Machine-learning estimates, not calculations

{"compound": "film of TiRe(110) on CoSi(110)", "method": "ML-estimated r2SCAN+rVV10", "work of separation [J/m2]": 4.93}
{"compound": "film of SrTiO3(100) on Cu2WS4(001)", "method": "ML-estimated r2SCAN+rVV10", "work of separation [J/m2]": 0.51}
{"compound": "film of Pb2O3(100) on Co3O4(110)", "method": "ML-estimated r2SCAN+rVV10", "work of separation [J/m2]": 1.4}
{"compound": "film of Hf2S(10-12) on RbBr(100)", "method": "ML-estimated r2SCAN+rVV10", "remark": "this method failed a lab check: work of separation", "work of separation [J/m2]": 0.59}